Surrogate-model predictions

Q: What does ML-predicted r2SCAN+rVV10 give for LiBr(110) on a Ga2Se3(010) substrate?
A: The work per unit area to separate the interface into two free surfaces is 0.63 J/m².

Q: What does ML-predicted r2SCAN+rVV10 give for CoPt(001) on a Bi2Ti4O11(201) substrate (remark: this method failed a lab check: work of separation)?
A: The work per unit area to separate the interface into two free surfaces is 1.92 J/m².